Estimates, from a fitted model

For each compound: ML-estimated hardness [GPa]; ML-estimated Debye characteristic temperature [kelvin]; ML-estimated total thermal conductivity [W/m·K]; ML-estimated Young's modulus E [GPa]; ML-estimated enthalpy of formation [eV atom⁻¹]
HfZrTaTiVC5 = 28.3 602 14.8 437 -0.87
SrMg(HfO3)2 = 11.7 495 3.74 245 -3.64
CaCdSi = 3.60 344 2.61 97 -0.42
K2Hg3S4 = 0.84 155 0.61 32.9 -0.68
In0.71Sn0.29 (space group I4/mmm) = 0.61 124 31.3 23.7 -0.03
Ti1.34Pd0.66 (space group Pmma) = 3.22 360 28.3 160 -0.43
CrScFe = 6.1 393 10.0 132 -0.13
Y3B2 (space group P4/mbm) = 4.33 329 10.7 94 -0.39